Surrogate-model predictions

Fm-3m Ir2P(111) on Fm-3m Al(100) by estimated r2SCAN+rVV10 → work of separation 3.85 J/m²
P-3m1 Ba3MgNb2O9(01-11) on Fm-3m BaO(100) by estimated r2SCAN+rVV10 → work of separation 2.7 J/m²
I4/mcm Zr2Si(101) on Pm-3m LaZn(110) by estimated r2SCAN+rVV10 → work of separation 2.36 J/m²
F-43m GaP(100) on Fdd2 Sr3As4(010) by estimated r2SCAN+rVV10 → work of separation 0.96 J/m²
Ce(111)/CuAl2-structured Ni$_{2}$B(112) by estimated r2SCAN+rVV10 (remark: this method has passed no lab check, and failed one on pairs that react) → work of separation 3.83 J/m²
orthorhombic Y$_{3}$TaO$_{7}$(010) with a cubic NdZn(100) overlayer by estimated r2SCAN+rVV10 (remark: this method failed a lab check: work of separation) → work of separation 1.4 J/m²
monoclinic MgWO$_{4}$(010) with a cubic ScRh$_{3}$(110) overlayer by estimated r2SCAN+rVV10 (remark: this method failed a lab check: work of separation) → work of separation 1.18 J/m²
R-3m SrSn2As2(0001) on P-3m1 TiTe2(0001) by estimated r2SCAN+rVV10 → work of separation 0.37 J/m²
hexagonal Hf$_{5}$Si$_{3}$(10-10) with a monoclinic Pt$_{3}$Si(10-1) overlayer by estimated r2SCAN+rVV10 → work of separation 5.16 J/m²
tetragonal LaOF(101) with a trigonal ZrTe$_{2}$(0001) overlayer by estimated r2SCAN+rVV10 (remark: this method failed a lab check: work of separation) → work of separation 0.41 J/m²
hexagonal Na$_{3}$As(10-10) with a hexagonal Co(0001) overlayer by estimated r2SCAN+rVV10 (remark: this method failed a lab check: work of separation) → work of separation 1.09 J/m²
cubic ZnFe$_{2}$O$_{4}$(100) with a cubic ZrRh$_{3}$(100) overlayer by estimated r2SCAN+rVV10 (remark: this method failed a lab check: work of separation) → work of separation 3.01 J/m²